formula  symmetry  functional  remark  highest zone-center phonon [cm-1]
monoclinic Er3Cr5Ag5F30  C2/m, #12  ML-r²SCAN+U  without LO-TO splitting  631
Bi3GaTe6  C2/c  ML-r²SCAN+rVV10  without LO-TO splitting  201
Nd2Zr3Sn4O17  C2  ML-r²SCANh  without LO-TO splitting  755
triclinic ZnSiHgPdS5  P-1, #2  ML-r²SCAN  without LO-TO splitting  544
Pd2SrF8  C2/m  ML-r²SCAN  without LO-TO splitting  590
Nb2Ir2GeSi  Pm  ML-r²SCAN  without LO-TO splitting  312
orthorhombic TbAs3O9  C2221, #20  ML-r²SCAN  without LO-TO splitting  1014
K2BSO4F3  P-1  ML-r²SCAN  without LO-TO splitting  1340
rhombohedral Ra3Mo2O6N2  R-3m, #166  ML-r²SCAN+D4  without LO-TO splitting  998
monoclinic Mn13Al4Ta2Si2O28  C2/m, #12  ML-r²SCAN+U  without LO-TO splitting  934
monoclinic Ni3SnPbI2O10  C2/m, #12  ML-r²SCAN+U  without LO-TO splitting  735
monoclinic CaZnIr2O6  P21/m, #11  ML-r²SCANh  without LO-TO splitting  701
orthorhombic RbEuSiBr6  Pnma, #62  ML-r²SCAN+rVV10  without LO-TO splitting  355
monoclinic Y2MgTe2PtO12  Cc, #9  ML-r²SCAN  without LO-TO splitting  762
cubic Mg4SnPtO8  Fd-3m, #227  ML-r²SCAN  without LO-TO splitting  705
Sr2BNbO6  Pbam  ML-r²SCAN  without LO-TO splitting  1224
hexagonal Al4Cu2GeTe5  P-6m2, #187  ML-r²SCAN  without LO-TO splitting  389
triclinic BeIn6TeO12  P-1, #2  ML-r²SCAN+U  without LO-TO splitting  789
triclinic Cs4Sr4Y4Se3S9  P-1, #2  ML-r²SCAN+rVV10  without LO-TO splitting  291
AcVO4  I-4  ML-r²SCAN  without LO-TO splitting  873
rhombohedral MgPdO3  R-3, #148  ML-r²SCAN+U  without LO-TO splitting  640
Eu2MgLa2O7  P-421m  ML-PBEsol+U  without LO-TO splitting  628
monoclinic Hf3Zr2Se5Br10  C2/c, #15  ML-r²SCANh  without LO-TO splitting  294
orthorhombic Na5ReN4  Pmmn, #59  ML-r²SCANh  without LO-TO splitting  954
orthorhombic DySF  Pnma, #62  ML-r²SCAN  without LO-TO splitting  427
Ac4Be3O9  Aem2  ML-HSE06  without LO-TO splitting  910
trigonal CaNb2O6  P-31m, #162  ML-r²SCAN+U  without LO-TO splitting  741
hexagonal CsVCl3  P63/mmc, #194  ML-r²SCAN+U+rVV10  without LO-TO splitting  310
Sr4Ru3O10  Cmce  ML-r²SCAN  without LO-TO splitting  721
triclinic InSr2VO6  P-1, #2  ML-r²SCAN+U  without LO-TO splitting  831
monoclinic CdAlSbSe  Cc, #9  ML-HSEsol  without LO-TO splitting  358
trigonal TaAlZn2In6Fe2  P3m1, #156  ML-r²SCAN  without LO-TO splitting  307